Values estimated by a neural network for possibly hypothetical materials

[ML-r2SCAN+rVV10] a-CoO (atomic ratio Co:O = 80:20, ρ = 2.362 g/cm³) (remark: a learned potential made the glass): formation energy = -0.11 eV/atom
[ML-DFT (r2SCAN)] amorphous Hf59Ta41 oxynitride with 27% N (remark: a learned potential made the glass): static dielectric constant = 23.0
[ML-DFT (r2SCAN)] Mo3Si on CdS(10-10): interface energy = 1.38 J/m²
[ML-DFT (r2SCAN)] Sr3YTiO6 (space group R-3c, #167): hole mass = 12.0 m_e
[ML-DFT (r2SCAN)] LaSn3/β-Ga2O3(001) interface: interface energy = -0.91 J/m²
[an ML model of the study of adsorption in HSE06 (starting from r2SCAN's structures)] Pt (space group P63/mmc), (0001) surface: adsorption energy of NH3 by HSE06 = -1.09 eV
[ML-DFT (r2SCAN)] GaBRu2 (space group Fm-3m, #225): estimated band gap = 0.00 eV
[ML-r2SCAN+rVV10 with HSE06 band edges] Bi(0001) on NaTaO3(010) (orthorhombic perovskite structure): electron barrier = 1.12 eV
[ML-r2SCAN+rVV10 with HSE06 band edges] BaTeS3 (space group Pnma), Cl on S's site (remark: further charges may be stable): transition level above valence band (+1/0) = 1.40 eV
[ML-DFT (r2SCAN)] ScW2Pd (space group P42/mmc, #131), (112) facet: work function = 3.92 eV
[ML-DFT (r2SCAN)] LaCoS4 (space group Pmma, #51), neutral Co vacancy, Co-rich growth conditions: formation energy = 1.47 eV
[ML-hybrid DFT (HSE06)] Ga4InSb5 (space group R3m), Ni on Ga's site (remark: further charges may be stable): transition level above valence band (+1/0) = 0.01 eV
[ML-r2SCAN+rVV10 with HSE06 band edges] Pt(111) on ThO2(111) (fluorite structure): electron barrier = 3.35 eV
[an ML model of the study of adsorption in HSE06+D4 (starting from r2SCAN's structures)] Zr2Ti (space group P-62m, #189), (11-21) facet: adsorption energy of H by HSE06+D4 = -1.39 eV
[ML-r2SCAN+rVV10] Cs4MgI6 (space group R-3c, #167), temperature: 300: mean lattice thermal conductivity with one isotope of each element at 300 K by the Boltzmann equation in r2SCAN = 0.284 W/(m K)
[ML-r2SCAN+rVV10] Tl(0001) on YVO4(100) (remark: this method failed a lab check): work of separation = 0.45 J/m²
[ML-DFT (r2SCAN)] La11Ni4Sn6 (space group C2/m): estimated band gap = 0.00 eV
[ML-DFT (r2SCAN)] CuGaGe2As4 (space group I-42m, #121): bulk modulus = 74 GPa
[ML-DFT (r2SCAN)] Tb2TiO5 (space group Pnma, #62), 300 K: isotopically pure lattice thermal conductivity = 7.4 W/(m K)
[ML-hybrid DFT (HSE06)] SmBe2ScS5 (space group C2221, #20) (remark: 4f levels left out): estimated band gap = 2.28 eV
[ML-DFT (r2SCAN)] PdSb2 (space group I4/mcm, #140): plasma frequency = 5.58 eV
[ML-DFT (r2SCAN)] TaCuZnSn (space group Pmmm, #47): estimated band gap = 0.00 eV
[ML-r2SCAN+rVV10 with HSE06 band edges] Fm-3m Al(111)/R3c LiNbO3(11-20) Schottky contact (remark: this method failed a lab check): electron barrier = 0.49 eV
[ML-r2SCAN with HSE06 band edges] CdTiO3 (space group R-3, #148), interstitial Cd, at the allowed chemical potentials that minimize its formation energy (remark: further charges may be stable): formation energy with Fermi level in mid gap = 1.72 eV
[ML-r2SCAN with HSE06 band edges] Ir/ZnO(000-1) interface (remark: this method failed a lab check): electron barrier = 0.10 eV
[ML-DFT (r2SCAN)] Ir (space group Fm-3m, #225), single sulfur impurity atom: heat of solution from its element = 2.83 eV
[an ML model of the study of a defect (r2SCAN+rVV10, against HSE06's band edges)] Ba2ZrO4 (space group I4/mmm), O vacancy (remark: further charges may be stable): defect's formation energy in mid-gap, under the growth that favours it = -1.61 eV
[ML-DFT (r2SCAN)] KBiTe2 (space group R-3m, #166), (10-17) facet: ionization potential = 4.63 eV
[ML-DFT (r2SCAN)] ScZn3 (space group Pnma, #62): resistivity at 300 K = 32.5 μΩ cm
[ML-DFT (r2SCAN)] YGaN2 (space group R-3c, #167): bulk modulus = 162 GPa
[ML-r2SCAN+rVV10 with HSE06 band edges] monolayer MoSe2 in contact with TiSe2 (remark: this method failed a lab check): electron barrier = 1.54 eV
[ML-r2SCAN+rVV10] RbKSb2Se4 (space group C2, #5): mean electron effective mass = 0.53 electron masses